Predictions of a model fitted to DFT for real and hypothetical materials.

Q: What does ML-r2SCAN give for CuZn6Bi2 (P4/mbm)?
A: The lowest Drude plasma frequency is 5.61 eV.

Task: estimate the ML-r2SCAN result for Mg<sub>2</sub>In<sub>7</sub>GaTe<sub>4</sub> (Pmm2).
Answer: lowest Drude plasma frequency 1.14 eV

Task: estimate the ML-r2SCAN result for Lu<sub>5</sub>Zr<sub>3</sub>Cd<sub>2</sub> (Ibam).
Answer: lowest Drude plasma frequency 1.54 eV

Q: What does ML-r2SCAN give for LaCoAl<sub>2</sub> (Cmcm)?
A: The lowest Drude plasma frequency is 2.81 eV.

Q: What does ML-r2SCAN give for Sr<sub>2</sub>CaZn (Cmcm)?
A: The lowest Drude plasma frequency is 2.35 eV.

Q: What does ML-r²SCAN+rVV10 give for ZnInSb (Pnma)?
A: The lowest Drude plasma frequency is 1.19 eV.

Q: What does ML-r2SCAN give for Sc<sub>4</sub>HfRh<sub>5</sub> (P4/mmm)?
A: The lowest Drude plasma frequency is 3.91 eV.

Task: estimate the ML-r2SCAN result for Sr<sub>12</sub>Y<sub>3</sub>ZrAg<sub>2</sub> (P4/mmm).
Answer: lowest Drude plasma frequency 1.03 eV